Values estimated by a neural network

Calculations on titanium osmium oxide (TiOs3O9) [Cc, monoclinic] with ML-r2SCAN+U yield a phonon contribution to the Helmholtz free energy (T = 600 K) of -31 meV per atom.

Calculations on In7Al7Sb11P3 [I-42d, tetragonal] with ML-DFT (r2SCAN) yield a phonon contribution to the Helmholtz free energy (T = 600 K) of -167 meV per atom.

With ML-r2SCAN+U, we obtain for PtCaP4O12 [C2/c, monoclinic] a phonon contribution to the Helmholtz free energy (T = 600 K) of -4 meV per atom.

Calculations on yttrium chromium oxide (Y2CrO6) [C2/c, monoclinic] with ML-DFT (r2SCAN) yield a phonon contribution to the Helmholtz free energy (T = 600 K) of -47 meV per atom.

Calculations on TaLi3Se2O2 [P1, triclinic] with ML-DFT (r2SCAN) yield a phonon contribution to the Helmholtz free energy (T = 600 K) of -94 meV per atom.

With ML-r2SCAN+U, we obtain for calcium cadmium cobalt fluoride (CaCd3Co2F12) [Cmce, orthorhombic] a phonon contribution to the Helmholtz free energy (T = 600 K) of -111 meV per atom.

With ML-DFT (r2SCAN), we obtain for potassium lanthanum tungsten oxide (KLaW2O8) [C2/c, monoclinic] a phonon contribution to the Helmholtz free energy (T = 600 K) of -60 meV per atom.

With ML-DFT (r2SCAN), we obtain for SrSeO4 [I4_1/a, tetragonal] a phonon contribution to the Helmholtz free energy (T = 600 K) of -57 meV per atom.

Calculations on the Yb-Mg compound YbMg4 [C2/m, monoclinic] with ML-DFT (r2SCAN) yield a phonon contribution to the Helmholtz free energy (T = 600 K) of -172 meV per atom.

With ML-DFT (r2SCAN), we obtain for LaBaON [R3m, rhombohedral] a phonon contribution to the Helmholtz free energy (T = 600 K) of -146 meV per atom.

With ML-DFT (r2SCAN), we obtain for Zn2Si5N8 [Cc] a phonon contribution to the Helmholtz free energy (T = 600 K) of 31 meV per atom.

Calculations on strontium germanide (Sr2Ge) [Fm-3m, cubic] with ML-DFT (r2SCAN) yield a phonon contribution to the Helmholtz free energy (T = 600 K) of -227 meV per atom.

Calculations on CaIF [P4/nmm, tetragonal] with ML-r2SCAN+rVV10 yield a phonon contribution to the Helmholtz free energy (T = 600 K) of -164 meV per atom.

Calculations on VCu2SiS4 [I-42m, tetragonal] with ML-DFT (r2SCAN) yield a phonon contribution to the Helmholtz free energy (T = 600 K) of -109 meV per atom.

With ML-DFT (r2SCAN), we obtain for the Hf-Ni-Zn compound HfNiZn5 [P4/mmm, tetragonal] a phonon contribution to the Helmholtz free energy (T = 600 K) of -173 meV per atom.

With ML-r2SCAN+U, we obtain for manganese aluminum oxide (Mn2AlO4) [Pmna, orthorhombic] a phonon contribution to the Helmholtz free energy (T = 600 K) of -26 meV per atom.

Calculations on manganese tantalum selenide (Mn2TaSe6) [C2/m, monoclinic] with ML-r2SCAN+rVV10 yield a phonon contribution to the Helmholtz free energy (T = 600 K) of -180 meV per atom.

Calculations on manganese titanium sulfide (MnTiS6) [Pm, monoclinic] with ML-r2SCAN+rVV10 yield a phonon contribution to the Helmholtz free energy (T = 600 K) of -100 meV per atom.

With ML-r2SCAN+rVV10, we obtain for Hf2La2O5Te2 [I4/mmm, tetragonal] a phonon contribution to the Helmholtz free energy (T = 600 K) of -114 meV per atom.

With ML-r2SCAN+U, we obtain for CeH2CP2O6 [C2/m, monoclinic] a phonon contribution to the Helmholtz free energy (T = 600 K) of 43 meV per atom.

With ML-r2SCAN+rVV10, we obtain for SnZnAsP [R3m, rhombohedral] a phonon contribution to the Helmholtz free energy (T = 600 K) of -154 meV per atom.

Calculations on α-CdP2 with ML-DFT (r2SCAN) yield a phonon contribution to the Helmholtz free energy (T = 600 K) of -124 meV per atom.

Calculations on yttrium indium hafnium telluride (Y3In3HfTe8) [R-3m, rhombohedral] with ML-r2SCAN+rVV10 yield a phonon contribution to the Helmholtz free energy (T = 600 K) of -244 meV per atom.

With ML-r2SCAN+rVV10, we obtain for SnBeAsP [Cc, monoclinic] a phonon contribution to the Helmholtz free energy (T = 600 K) of -94 meV per atom.

With ML-r2SCAN+U+rVV10, we obtain for Mo3In3Ra2BaF18 [R32, rhombohedral] a phonon contribution to the Helmholtz free energy (T = 600 K) of -150 meV per atom.

With ML-DFT (r2SCAN), we obtain for V2CaSiO8 [P1, triclinic] a phonon contribution to the Helmholtz free energy (T = 600 K) of -18 meV per atom.

Calculations on InAlTa8PN [P-6m2, hexagonal] with ML-DFT (r2SCAN) yield a phonon contribution to the Helmholtz free energy (T = 600 K) of -137 meV per atom.

With ML-r2SCAN+U, we obtain for potassium manganese tin oxide (KMnSn3O8) [Cm, monoclinic] a phonon contribution to the Helmholtz free energy (T = 600 K) of -53 meV per atom.

With ML-DFT (r2SCAN), we obtain for ordered Hf0.8Ti0.2C [I4/m, tetragonal] a phonon contribution to the Helmholtz free energy (T = 600 K) of -38 meV per atom.

With ML-DFT (r2SCAN), we obtain for strontium palladium tungsten oxide (SrPdWO6) [P312, trigonal] a phonon contribution to the Helmholtz free energy (T = 600 K) of -53 meV per atom.

With ML-r2SCAN+U, we obtain for RbBaMnO4 [Pnma] a phonon contribution to the Helmholtz free energy (T = 600 K) of -107 meV per atom.

Calculations on Sr3WTe5 [Pmmm] with ML-DFT (r2SCAN) yield a phonon contribution to the Helmholtz free energy (T = 600 K) of -242 meV per atom.